Calculated results with some random noise added

wurtzite GaN, C in place of one N atom paired with Li substituting for Ga; approximate HSE06 (remark: C_N–Li_Ga(+3) can rearrange into a lower defect; C_N–Li_Ga can rearrange into a lower defect); +3/+1 level relative to the VBM 1 eV
monoclinic HfO2, substitutional Sc on the Hf site as a nearest neighbour of the S-on-O substitution; approximate HSE06 (remark: a level of S_O–Sc_Hf may be missing); location of ε(+1/-1) above the valence band edge 2.27 eV
4H-SiC, complex of a single Mg atom replacing Si and Be on the Si sublattice at nearest-neighbour separation; approximate HSE06; -2/-3 level relative to the VBM 2.04 eV
bixbyite Sc2O3, F on O's site next to a vacancy of O; approximate HSE06; transition level above valence band (+3/+2) 2.94 eV
zinc-blende GaAs (F-43m), C_As substitution next to substitutional Ga on the As sublattice; approximate HSE06; 0/-1 level, VBM-referenced 0.42 eV
crystalline InGaZnO4, with Ga and Zn ordered in rows, first-neighbour pair formed by the O vacancy and a vacancy on the O sublattice; approximate HSE06 (remark: v_O–v_O(+4) may not be converged); +4/+2 level, VBM-referenced 1.58 eV
alpha-Al2O3 (R-3c), nearest-neighbour pair of Zr on the Al sublattice and the C_Al substitutional defect; approximate HSE06 (remark: C_Al–Zr_Al(-3) has rearranged away from the named sites; the host may rearrange around C_Al–Zr_Al(-3); C_Al–Zr_Al(-4) has rearranged away from the named sites; the host may rearrange around C_Al–Zr_Al(-4)); transition level above valence band (-3/-4) 6.09 eV
HfZrO4 (Pc), Sr substituting for Hf paired with W substituting for Hf, an ordered alloy; approximate HSE06; transition level above valence band (-1/-2) 3.33 eV